Q: What does ML-r²SCAN give for VMo2Zn (P4/mmm)?
A: The L* value is 81.6.

Task: estimate the ML-r²SCAN result for a neutral manganese vacancy (VMn) in HfTiMn3Ni (F-43m).
Answer: vacancy-induced change in total magnetic moment -1.183 μB